Within ML-r2SCAN with HSE06's shift, a-Hf₃₃.₅₆Si₄.₂₄Ga₀.₇₇O₃₀.₇₁N₃₀.₇₁ (remark: a learned potential made the glass; this method failed a lab check) is found to have a predicted Eg (Tauc) of 3.4 eV.
Within ML-r²SCAN, a-Si-Sr-Y-O (cation ratio Si:Sr:Y = 56:23:21) (remark: a learned potential made the glass) is found to have a formation energy E_f of -3.2 eV atom⁻¹.
a-Al-Zr-Ti-O (cation ratio Al:Zr:Ti = 52:42:6) was studied in ML-r2SCAN with HSE06's shift (remark: a learned potential made the glass; this method failed a lab check), where its predicted Eg (Tauc) equals 4.6 eV.
the Pt(001)–Y₂O₃(110) interface was studied in ML-r2SCAN+rVV10 with HSE06 band edges, where its φBn equals 3.0 eV.